Estimated by a model fitted to DFT

HfIr₃(100) [Pm3̄m]/ZnSe(100) [F4̄3m] interface
functional: ML-predicted r2SCAN+rVV10
remark: this method failed a lab check: work of separation
separation work: 2.94 J m⁻²

LaSn₃(100) [Pm3̄m]/TiSe(101̄0) [P6₃/mmc] interface
functional: ML-predicted r2SCAN+rVV10
separation work: 1.07 J m⁻²

TiGe₂(111) [Fddd]/YH₂(111) [Fm3̄m] interface
functional: ML-predicted r2SCAN+rVV10
separation work: 1.81 J m⁻²

YF₃(101) [Pnma]/SrWO₄(112) [I4₁/a] interface
functional: ML-predicted r2SCAN+rVV10
separation work: 1.1 J m⁻²

In(001) [I4/mmm]/BiGaO₃(100) [Pcca] interface
functional: ML-predicted r2SCAN+rVV10
remark: this method failed a lab check: work of separation
separation work: 0.74 J m⁻²

LaCd(110) [Pm3̄m]/FeSe₂(101) [Pnnm] interface
functional: ML-predicted r2SCAN+rVV10
remark: this method failed a lab check: work of separation
separation work: 2.04 J m⁻²

Os(0001)/Zr-terminated ZrB₂(0001)
functional: ML-predicted r2SCAN+rVV10
remark: this method has passed no lab check, and failed one on pairs that react
ideal work of separation (W_sep): 5.55 J m⁻²

TaN(100) [Fm3̄m]/ThOTe(001) [P4/nmm] interface
functional: ML-predicted r2SCAN+rVV10
remark: this method failed a lab check: work of separation
separation work: 0.78 J m⁻²

In(110) [I4/mmm]/WP₂(010) [Cmc2₁] interface
functional: ML-predicted r2SCAN+rVV10
separation work: 1.34 J m⁻²

C2/m TaAs2(20-1) on Im-3m Nb(110)
functional: ML-predicted r2SCAN+rVV10
separation work: 4.32 J m⁻²

Fm-3m Rb2Te(110) on I-42d CdSnP2(110)
functional: ML-predicted r2SCAN+rVV10
separation work: 0.56 J m⁻²

Zn(0001)/ReB₂(101̄0)
functional: ML-predicted r2SCAN+rVV10
remark: this method has passed no lab check, and failed one on pairs that react
ideal work of separation (W_sep): 2.76 J m⁻²